Estimated by a model fitted to DFT

{"compound": "hexagonal GaN", "system": "defect pair of a substitutional Li impurity at the Ga site and a substitutional Y impurity at the Ga site", "method": "ML-predicted HSE", "association energy (Fermi energy at mid-gap, energy released on pairing) [eV]": 0.16}
{"compound": "m-HfO2", "system": "defect pair of a substitutional Li impurity at the Hf site and a substitutional Mg impurity at the Hf site", "method": "ML-estimated HSE", "association energy (Li_Hf^-3 + Mg_Hf^-2 → (Li_Hf–Mg_Hf)^-5, energy released on pairing) [eV]": -1.08}
{"compound": "α-quartz SiO2", "system": "defect pair of a substitutional P impurity at the Si site and interstitial H", "method": "estimated HSE", "association energy (neutral pair from neutral constituents, energy released on pairing) [eV]": 4.17}
{"compound": "rutile TiO2", "system": "defect pair of a substitutional Li impurity at the Ti site and a substitutional Te impurity at the O site", "method": "ML-predicted HSE", "association energy (Fermi level at the host's own trapped hole's level, energy released on pairing) [eV]": 1.25}
{"compound": "cubic MgO", "space_group": "Fm-3m, cubic", "system": "defect pair of a substitutional Sc impurity at the Mg site and interstitial Mn", "method": "surrogate HSE", "association energy (neutral pair from neutral constituents, energy released on pairing) [eV]": 1.09}
{"compound": "β-Si3N4", "space_group": "P63/m", "system": "C on N's site next to Te on N's site", "method": "ML-estimated HSE", "association energy (neutral pair from neutral constituents, energy released on pairing) [eV]": 3.72}
{"compound": "4H-SiC", "system": "migration of the He interstitial, doubly positive", "method": "ML-estimated r²SCAN", "migration barrier [eV]": 2.14}
{"compound": "zinc-blende GaP", "system": "diffusion of the F_P-V_P complex, singly negative", "method": "ML-predicted r²SCAN", "migration barrier [eV]": 2.66}